ML-r2SCAN+rVV10 predicts that Ge₂Co₂SnTe (I-42d, #122) has a shear modulus of 62 GPa.
ML-r2SCAN with HSE06 band edges gives Rh vacancy in Sr4NaRhO6 (Cmcm) (remark: further charges may be stable) a (0/-1) CTL above the VBM of 1.03 eV.